| Crystal | Symmetry | Theory | Result |
|---|---|---|---|
| rhombohedral lanthanum germanide (La3Ge2) | R-3 | ML-r2SCAN | plasma frequency 1.42 eV |
| Mg2HfVRh4 | P4/mmm | ML-r2SCAN | plasma frequency 2.67 eV |
| TiNb2Au3 | Cmmm | ML-r2SCAN | plasma frequency 4.86 eV |
| Ba2GaAsN | P21/m | ML-r2SCAN | plasma frequency 2.26 eV |
| TbAu2Zn | Fm-3m | ML-r2SCAN | plasma frequency 6.53 eV |
| rhombohedral Hf6C5As2 | R-3m | ML-r2SCAN | plasma frequency 3.74 eV |
| Sc4Ru7Si6 | Im-3m | ML-r2SCAN | plasma frequency 2.34 eV |
| triclinic indium tungsten oxide (In2W2O5) | P-1 | ML-r2SCAN | plasma frequency 2.99 eV |
| monoclinic lanthanum zirconium nickel germanide (La3Zr5Ni6Ge10) | C2/c | ML-r2SCAN | plasma frequency 1.82 eV |
| monoclinic ordered La2Ga0.5Al0.5 | Cm | ML-r2SCAN | plasma frequency 2.08 eV |
| monoclinic intermetallic AcZnGaIr3 | C2 | ML-r2SCAN | plasma frequency 3.26 eV |
| orthorhombic intermetallic Ba3Ga6Ni6Pt | Pmm2 | ML-r2SCAN | plasma frequency 3.30 eV |
| trigonal intermetallic Sc2HfAg3 | P-3m1 | ML-r2SCAN | plasma frequency 3.43 eV |
| monoclinic V3SiSn2As3 | C2/m | ML-r2SCAN | plasma frequency 2.22 eV |
| rhombohedral Nb2Cr2CoNi2As3 | R3m | ML-r2SCAN, from the Fermi surface | mean plasma frequency 0.98 eV |
| hexagonal manganese phosphide (MnP4) | P63/mmc | ML-r2SCAN | plasma frequency 2.06 eV |
| Ba2In3Sn | Cm | ML-r2SCAN | plasma frequency 2.45 eV |
| trigonal cesium lithium manganese bromide (Cs2LiMnBr6) | P-3m1 | ML-r2SCAN+U+rVV10 | plasma frequency 0.95 eV |
| trigonal yttrium thulium nickel germanide (Y9Tm6Ni5Ge15) | P-3 | ML-r2SCAN | plasma frequency 1.72 eV |
| tetragonal intermetallic CuAu4Zn5 | P4/mmm | ML-r2SCAN | plasma frequency 8.70 eV |
| tetragonal cerium nickel boride (CeNiB4) | I4/mmm | ML-r2SCAN | plasma frequency 1.93 eV |
| trigonal scandium zirconium mercury boride (ScZrHgB3) | P-3m1 | ML-r2SCAN | plasma frequency 3.78 eV |
| orthorhombic intermetallic WNi2Ir | Pmmn | ML-r2SCAN | plasma frequency 3.75 eV |
| Ba4AlP | P2/c | ML-r2SCAN | plasma frequency 0.92 eV |